Estimated by a model fitted to DFT

ML-estimated DFT-HSE06 predicts that the P–Cu complex (P(O)–Cu(Hf)) in monoclinic HfO2 (remark: shallow levels aren't counted) has a trap level Et − Ev (0/2+) of 2.66 eV.
ML-estimated DFT-HSE06 predicts that the Cu–Ba complex (Cu(i)–Ba(Si)) in alpha-quartz SiO2 in P3_221 has a pair binding energy (neutral pair from neutral constituents, energy cost of separating the pair) of 6.73 eV.
ML-DFT-HSE06 gives Fe on Al's site next to Sn on Al's site in wurtzite AlN in P63mc (remark: shallow levels aren't counted) a trap level Et − Ev (2-/0) of 4.9 eV.
ML-DFT-HSE06 gives diffusion of interstitial Ta in bulk 2H-WSe2 (doubly positive) a migration barrier of 1.75 eV.
ML-predicted DFT-HSE06 predicts that the Ta–F complex (Ta(Al)–F(As)) in AlAs (remark: shallow levels aren't counted) has a trap level Et − Ev (2+/4+) of 0.01 eV.
surrogate DFT-HSE06 gives the Hf–Be complex (Hf(In)–Be(In)) in cubic In2O3 a pair binding energy (Fermi level at the host's own trapped hole's level, energy cost of separating the pair) of -0.54 eV.
surrogate DFT-HSE06 predicts that diffusion of interstitial N in 3C-SiC (singly negative) has a migration barrier of 2.47 eV.
estimated DFT-HSE06 predicts that the P–In complex (P(La)–In(La)) in A-La2O3 has a pair binding energy ((In(La)-P(La))⁵⁻ formed from In(La)²⁻ + P(La)³⁻, energy cost of separating the pair) of -0.02 eV.
estimated DFT-HSE06 predicts that Al on In's site next to interstitial K in InGaZnO4 in P2/m (an ordered alloy) has a pair binding energy (neutral pair from neutral constituents, energy cost of separating the pair) of 0.19 eV.
estimated DFT-HSE06 gives the Mn–Ga complex (Mn(i)–Ga(As)) in GaAs a pair binding energy (n-type limit, EF = Ec, energy cost of separating the pair) of 0.87 eV.
ML-predicted DFT-HSE06 gives a substitutional vanadium impurity neighboring a substitutional Hf impurity in diamond (C) (remark: shallow levels aren't counted) a trap depth Ec − Et (0/+) of 2.6 eV.
ML-predicted DFT-HSE06 predicts that the Li–F complex (Li(Cd)–F(Te)) in CdTe has a pair binding energy (EF = Ev + Eg/2, energy cost of separating the pair) of 0.73 eV.
surrogate DFT-HSE06 gives the Mn–As complex (Mn(i)–As(Si)) in Si a pair binding energy (EF = Ev + Eg/2, energy cost of separating the pair) of -0.3 eV.
ML-estimated DFT-r2SCAN gives diffusion of the Se(O)-V(O) complex in wurtzite BeO (doubly positive) a migration barrier of 3.22 eV.
ML-predicted DFT-r2SCAN gives diffusion of the Ge(Zr)-V(Zr) complex in tetragonal ZrO2 (net charge -4) a migration barrier of 2.97 eV.
ML-predicted DFT-HSE06 gives interstitial vanadium neighboring interstitial H in beta-Si3N4 in P6_3/m a pair binding energy ((H(i)-vanadium(i))²⁺ formed from H(i)⁺ + vanadium(i)⁺, energy cost of separating the pair) of -0.35 eV.
ML-predicted DFT-HSE06 gives Sc migration by the interstitial mechanism in MgO in Fm-3m (rock-salt, charge +3) a migration barrier of 2.39 eV.
ML-estimated DFT-r2SCAN predicts that diffusion of interstitial Mn in rhombohedral AlLaO3 (doubly positive) has a migration barrier of 1.67 eV.
surrogate DFT-HSE06 gives the vacancy–Na complex (V(O)–Na(Ge)) in rutile GeO2 (remark: shallow levels aren't counted) a trap level Et − Ev (-/0) of 1.05 eV.
ML-estimated DFT-HSE06 predicts that the Se–P complex (Se(N)–P(N)) in GaN has a pair binding energy ((P(N)-Se(N))⁺ formed from P(N)⁰ + Se(N)⁺, energy cost of separating the pair) of -0.02 eV.
ML-predicted DFT-HSE06 gives Sb on Sn's site next to interstitial C in rutile SnO2 in P42/mnm a pair binding energy ((Sb(Sn)-C(i))⁺ formed from Sb(Sn)⁺ + C(i)⁰, energy cost of separating the pair) of 0.3 eV.
ML-predicted DFT-HSE06 gives the Ga–Be complex (Ga(Hf)–Be(Si)) in hafnon (HfSiO4) a pair binding energy ((Be(Si)-Ga(Hf))²⁻ formed from Be(Si)⁻ + Ga(Hf)⁻, energy cost of separating the pair) of 0.1 eV.
estimated DFT-HSE06 predicts that the K–vacancy complex (K(i)–V(O)) in cubic Y2O3 (remark: shallow levels aren't counted) has a trap level Et − Ev (+/2+) of 3.57 eV.
estimated DFT-HSE06 predicts that diffusion of interstitial Cu in ordered zinc-blende SiGe (singly negative) has a migration barrier of 0.68 eV.
ML-predicted DFT-r2SCAN predicts that diffusion of the Cl(F)-V(F) complex in fluorite-type CaF2 (singly negative) has a migration barrier of 2.74 eV.
ML-estimated DFT-r2SCAN gives diffusion of interstitial Lu in bulk 2H-MoS2 (singly positive) a migration barrier of 1.6 eV.
ML-predicted DFT-HSE06 gives the B–P complex (B(i)–P(B)) in h-BN in P6_3/mmc a pair binding energy ((P(B)-B(i))⁰ formed from P(B)⁰ + B(i)⁰, energy cost of separating the pair) of 3.94 eV.
ML-predicted DFT-HSE06 gives the Sr–O complex (Sr(Hf)–O(Hf)) in ZrHfO4 in Pc (ordered alloy) a pair binding energy ((O(Hf)-Sr(Hf))³⁻ formed from O(Hf)⁻ + Sr(Hf)²⁻, energy cost of separating the pair) of 0.71 eV.
ML-DFT-HSE06 predicts that Hf migration by the interstitial mechanism in Si2N2O in Cmc21 (orthorhombic, charge +4) has a migration barrier of 1.6 eV.
estimated DFT-HSE06 gives diffusion of interstitial Fe in tetragonal SnO (net charge 0) a migration barrier of 0.53 eV.
ML-predicted DFT-r2SCAN predicts that diffusion of interstitial S in InP (doubly positive) has a migration barrier of 1.23 eV.
ML-DFT-r2SCAN predicts that diffusion of interstitial F in bixbyite Sc2O3 (singly positive) has a migration barrier of 2.27 eV.